Estimates for ideal, clean interfaces

With ML-predicted r2SCAN+rVV10, we obtain for cubic Rb₂Te (111)/tetragonal ScVO₄ (100) a work of separation of 0.28 J/m².